Estimated by a model fitted to DFT

Fm-3m NaF(100) on P-4m2 InGaSb2(001) [zincblende (100)]; surrogate r2SCAN+rVV10; separation work: 0.39 J/m2
trigonal TiTe2(0001)/cubic LaSn3(100); surrogate r2SCAN+rVV10; separation work: 1.1 J/m2
scheelite CaWO4(112)/tetragonal Cu2ZnGeSe4(101); surrogate r2SCAN+rVV10; separation work: 0.52 J/m2
hexagonal NbN(10-12)/cubic CaSe(100); surrogate r2SCAN+rVV10 (remark: this method failed a lab check: work of separation); separation work: 1.84 J/m2
hexagonal MoC(10-10)/bcc W(100); surrogate r2SCAN+rVV10; separation work: 6.16 J/m2
fcc Ag(111)/pyrite-type CuS2(100); surrogate r2SCAN+rVV10; separation work: 1.03 J/m2
fcc Pb(100)/trigonal Pd3P2S8(0001); surrogate r2SCAN+rVV10 (remark: this method failed a lab check: work of separation); separation work: 0.21 J/m2
Si-terminated RuSi(111) (caesium chloride structure)–La(001) interface; surrogate r2SCAN+rVV10 (remark: this method has passed no lab check, and failed one on pairs that react); ideal work of separation (W_sep): 3.47 J/m2
hexagonal SrAg5(10-10)/chalcopyrite MgGeP2(001); surrogate r2SCAN+rVV10 (remark: this method failed a lab check: work of separation); separation work: 1.71 J/m2
Fm-3m PtSn2(110) on Pa-3 MgSe2(110); surrogate r2SCAN+rVV10 (remark: this method failed a lab check: work of separation); separation work: 0.92 J/m2
Pnma Pt2Ge3(100) on Pmn21 Cu3PSe4(110); surrogate r2SCAN+rVV10 (remark: this method failed a lab check: work of separation); separation work: 1.11 J/m2
tetragonal LaCuOS(102)/rhombohedral Ba2NF(10-14); surrogate r2SCAN+rVV10; separation work: 1.14 J/m2
rhombohedral Ba2BiSbO6(10-14)/orthorhombic BiInO3(010); surrogate r2SCAN+rVV10; separation work: 1.54 J/m2
fcc Au(100)/tetragonal Ag2BaGeS4(001); surrogate r2SCAN+rVV10 (remark: this method failed a lab check: work of separation); separation work: 1.07 J/m2
tetragonal NbAs(103)/FeB-type ZrGe(001); surrogate r2SCAN+rVV10; separation work: 1.93 J/m2
Mo-terminated Mo2B(001) (CuAl2 structure)–Hf(0001) interface; surrogate r2SCAN+rVV10 (remark: this method has passed no lab check, and failed one on pairs that react); ideal work of separation (W_sep): 4.75 J/m2